NaPdInF$_6$ (P4$_2$nm, No. 102)
functional: ML-r²SCAN+U shifted to the HSE06 gap
photon energy hν at the 1 per micron onset of direct absorption: 4.40 eV

CsRb$_6$Zr$_3$I$_{15}$Br$_5$ (P$\bar{1}$, No. 2)
functional: ML-r²SCAN+rVV10 shifted to the HSE06 gap
photon energy hν at the 1 per micron onset of direct absorption: 1.38 eV

ScSnS$_4$ (C2/m, No. 12)
functional: ML-r²SCAN+rVV10 shifted to the HSE06 gap
photon energy hν at the 1 per micron onset of direct absorption: 1.49 eV

CaPbSnO5 (C2/c)
functional: ML-r²SCAN shifted to the HSE06 gap
photon energy hν at the 1 per micron onset of direct absorption: 3.02 eV

CaCrNi$_4$O$_6$ (Ama2, No. 40)
functional: ML-r²SCAN+U shifted to the HSE06 gap
photon energy hν at the 1 per micron onset of direct absorption: 2.37 eV

YBiW2O9 (C2/c)
functional: ML-r²SCAN shifted to the HSE06 gap
photon energy hν at the 1 per micron onset of direct absorption: 4.74 eV

Pb$_4$Fe$_4$SiS$_{12}$ (P$\bar{4}$2$_1$c, No. 114)
functional: ML-r²SCAN shifted to the HSE06 gap
photon energy hν at the 1 per micron onset of direct absorption: 2.35 eV

Sr$_3$Mg$_{18}$Al$_3$As$_5$P$_6$ (P$\bar{1}$, No. 2)
functional: ML-r²SCAN shifted to the HSE06 gap + SOC
photon energy hν at the 1 per micron onset of direct absorption: 1.07 eV

RbMnTlBrCl$_3$ (P1, No. 1)
functional: ML-r²SCAN+U+rVV10 shifted to the HSE06 gap
photon energy hν at the 1 per micron onset of direct absorption: 4.82 eV

Ba3Zr2O7 (Fmm2)
functional: ML-r²SCAN shifted to the HSE06 gap
photon energy hν at the 1 per micron onset of direct absorption: 5.20 eV

Li$_3$AcAl$_2$S$_6$ (C2/m, No. 12)
functional: ML-r²SCAN shifted to the HSE06 gap + SOC
photon energy hν at the 1 per micron onset of direct absorption: 3.83 eV

H2Ti2O3 (R-3)
functional: ML-r²SCAN+rVV10 shifted to the HSE06 gap
photon energy hν at the 1 per micron onset of direct absorption: 3.45 eV

Cs$_2$KScSb$_2$ (Ibam, No. 72)
functional: ML-r²SCAN+rVV10 shifted to the HSE06 gap
photon energy hν at the 1 per micron onset of direct absorption: 1.93 eV

Rb$_2$CeTeI$_3$Cl$_4$ (I4/mmm, No. 139)
functional: ML-r²SCAN+rVV10 shifted to the HSE06 gap
photon energy hν at the 1 per micron onset of direct absorption: 3.16 eV

Ba$_2$FeHf$_2$S$_7$ (P$\bar{4}$2$_1$m, No. 113)
functional: ML-r²SCAN+U shifted to the HSE06 gap
photon energy hν at the 1 per micron onset of direct absorption: 2.16 eV

ordered Ag$_3$Te$_{1.5}$Se$_{4.5}$P (P1, No. 1)
functional: ML-r²SCAN shifted to the HSE06 gap + SOC
photon energy hν at the 1 per micron onset of direct absorption: 1.41 eV